Machine-learning estimates for real and hypothetical materials.

With ML-r²SCAN, we obtain for monoclinic Ru₆Si₂Sn (space group C2/m, monoclinic) an interband ε2 at 1.5 eV of 38.

With ML-r²SCAN+rVV10, we obtain for rhombohedral CoSi₆Ni (space group R3m, rhombohedral) an interband ε2 at 1.5 eV of 13.

Calculations on rhombohedral Au₂Pt₇Ca₃ (space group R3̄m, rhombohedral) with ML-r²SCAN yield an interband ε2 at 1.5 eV of 33.

Calculations on Ba4Pu2Sn3N7 (space group I4/mmm) with ML-r²SCAN yield an interband ε2 at 1.5 eV of 5.3.

With ML-r²SCAN, we obtain for rhombohedral MgPd₄SbAl₂ (space group R3̄m, rhombohedral) an interband ε2 at 1.5 eV of 11.

With ML-r²SCAN+rVV10, we obtain for Sn2InTe4 (space group Cmcm) an interband ε2 at 1.5 eV of 17.

With ML-r²SCAN, we obtain for tetragonal Ga₄CuSn₃Ba₂ (space group P4̄m2, tetragonal) an interband ε2 at 1.5 eV of 25.

Calculations on rhombohedral Au₂Pd₃ (space group R3̄m, rhombohedral) with ML-r²SCAN yield an interband ε2 at 1.5 eV of 24.

Calculations on LaNi2Ga (space group Pmma) with ML-r²SCAN yield an interband ε2 at 1.5 eV of 26.

With ML-r²SCAN, we obtain for ScCo3In2 (space group Cmmm) an interband ε2 at 1.5 eV of 23.

Calculations on tetragonal SnRh₅Mg₂Si₂ (space group P4/mbm, tetragonal) with ML-r²SCAN yield an interband ε2 at 1.5 eV of 21.

With ML-r²SCAN, we obtain for orthorhombic BiCu₄Ga₂CaSb₃ (space group Cmcm, orthorhombic) an interband ε2 at 1.5 eV of 28.